Surrogate-model predictions

Pm-3m VTc(100) on R-3m TlBiTe2(0001) by ML-predicted r²SCAN+rVV10 (remark: this method failed a lab check: work of separation) -> ideal work of separation (W_sep) 2.16 J/m²
SrTiN2(001)/LaRhO3(001) junction by ML-predicted r²SCAN+rVV10 -> ideal work of separation (W_sep) 1.25 J/m²
Bi2O2Se(103)/cubic SrZrO3(110) junction by ML-predicted r²SCAN+rVV10 -> ideal work of separation (W_sep) 1.3 J/m²
R-3c Ga2O3(0001) on R-3c NaNO3(0001) by ML-predicted r²SCAN+rVV10 -> ideal work of separation (W_sep) 0.54 J/m²
VB2(10-12)/Pt(100) junction by ML-predicted r²SCAN+rVV10 -> ideal work of separation (W_sep) 5.01 J/m²
Fe(110) on ZrSiO4(101) (zircon structure) by ML-predicted r²SCAN+rVV10 (remark: this method failed a lab check: a work of adhesion's change between two substrates) -> separation work 1.68 J/m²
Pd(001) on Ta-terminated TaN(0001) (tungsten carbide structure) by ML-predicted r²SCAN+rVV10 (remark: this method has passed no lab check, and failed one on pairs that react) -> separation work 5.88 J/m²
CoAl(111)/V3Sb(111) junction by ML-predicted r²SCAN+rVV10 -> ideal work of separation (W_sep) 5.69 J/m²
Cmcm TaB(001) on P63/mmc CuS(0001) by ML-predicted r²SCAN+rVV10 -> ideal work of separation (W_sep) 3.03 J/m²
CuGaSe2(101)/tetragonal BaTiO3(110) junction by ML-predicted r²SCAN+rVV10 -> ideal work of separation (W_sep) 0.59 J/m²
Ag(111) on Si-ended W5Si3(110) (W5Si3 structure) by ML-predicted r²SCAN+rVV10 (remark: this method has passed no lab check, and failed one on pairs that react) -> separation work 2.07 J/m²
P4/nmm TaMoN(001) on Fm-3m CaTe(100) by ML-predicted r²SCAN+rVV10 (remark: this method failed a lab check: work of separation) -> ideal work of separation (W_sep) 0.82 J/m²
Sr2NI(11-20)/BaO(100) junction by ML-predicted r²SCAN+rVV10 -> ideal work of separation (W_sep) 0.65 J/m²
PtGe(001)/B13C2(01-15) junction by ML-predicted r²SCAN+rVV10 -> ideal work of separation (W_sep) 2.28 J/m²
R-3m Sr2NI(10-14) on Pm-3m KHgF3(110) by ML-predicted r²SCAN+rVV10 -> ideal work of separation (W_sep) 1.4 J/m²
Cmcm ZrSi2(021) on Fm-3m CoSi2(110) by ML-predicted r²SCAN+rVV10 -> ideal work of separation (W_sep) 2.93 J/m²
CoGe(100)/HfN(100) junction by ML-predicted r²SCAN+rVV10 -> ideal work of separation (W_sep) 2.41 J/m²
Rh(111) on Ga2O3(0001) (corundum structure) by ML-predicted r²SCAN+rVV10 (remark: this method failed a lab check: a work of adhesion's change between two substrates) -> separation work 1.49 J/m²
LaCuO3(01-12)/Cr5B3(001) junction by ML-predicted r²SCAN+rVV10 -> ideal work of separation (W_sep) 6.87 J/m²
Ce(111) on Sr-terminated SrZrO3(010) (orthorhombic perovskite structure) by ML-predicted r²SCAN+rVV10 (remark: this method failed a lab check: a work of adhesion's change between two substrates) -> separation work 1.34 J/m²
HfB2(10-11)/YB12(111) junction by ML-predicted r²SCAN+rVV10 -> ideal work of separation (W_sep) 4.72 J/m²
Ag3Sn(001)/YSb(100) junction by ML-predicted r²SCAN+rVV10 -> ideal work of separation (W_sep) 1 J/m²
ScS(100)/Sr(10-10) junction by ML-predicted r²SCAN+rVV10 -> ideal work of separation (W_sep) 0.86 J/m²
Cmmm Ta5B6(010) on P42/mmc PtS(101) by ML-predicted r²SCAN+rVV10 (remark: this method failed a lab check: work of separation) -> ideal work of separation (W_sep) 2.47 J/m²